Approximate values from a learned model for known or invented materials

| crystal | symmetry | system | theory | result |
|---|---|---|---|---|
| ScNi4Cd7 | P4mm | (001) surface | ML-RPBE | energy of adsorption of COOH (GGA-RPBE) -0.11 eV |
| Mg1 Nb1 O9 Ra3 Ta1 | P3m1, #156 | (0001) facet | an ML model of the study of adsorption in HSE06+D4 (starting from r2SCAN's structures) | ΔE_ads(OH) at the HSE06-D4 level 1.28 eV |
| Mo1 O20 Ti6 Zn2 | F-43m, #216 | (1 0 0) facet | ML-RPBE | energy of adsorption of OH (GGA-RPBE) 1.25 eV |
| As2 Sc6 Te1 | C2/m, #12 | (1 2 0) facet | ML-RPBE | N adsorption energy (RPBE) -3.32 eV |
| Ir1 Sn3 Y5 | Pnma, #62 | (1 0 1) facet | ML-RPBE | O adsorption energy (RPBE) -2.86 eV |
| B8 C1 Ga1 Nb3 V3 | P3m1, #156 | (0001) facet | ML-RPBE | H adsorption energy (RPBE) -0.43 eV |
| C1 Re2 Si2 Y1 | P4/mmm, #123 | (0 0 1) facet | ML-BEEF-vdW, on RPBE's structures | adsorption energy ΔE_ads of OOH calculated with the BEEF-vdW functional 1.80 eV |
| Fe4 Hf5 Ta1 | P4/mmm, #123 | (0 0 1) facet | ML-r²SCAN | H adsorption energy (r2SCAN) -0.99 eV |